Estimates, from a fitted model

Table. ML-estimated dielectric constant.
FeKTe2: 12.0
Au2S4O11 (C2/c, #15): 5.9
VSrO3Br: 10.2
CaZrTb2O6: 22.9
Mg0.51Sr0.49CoO3: 14.1
InCrSe3: 15.1
Ca2AsF: 13.5
Ca5SmSiB3O13: 10.9
Sr0.1Mg0.9O: 11.2
NaMg4B3O9: 8.1
BeScSiO5H: 8.5
Ba2NdTaO6: 38.9
InLiAs2O7: 8.7
Ca3.96Mg0.04PrB3O10: 10.8
LiSiLaO4: 12.4
NiO6Pt3: 11.9
Ca2BaGe2O7: 11.3
PrSr4B3O10: 11.1
CaO6Pr2Ti: 30.6
Al2Ba2SiO7: 9.5
EuFePbO4: 27.2
Mo2Ta2Cs8Cl4O13: 8.8
FeDyS3: 20.2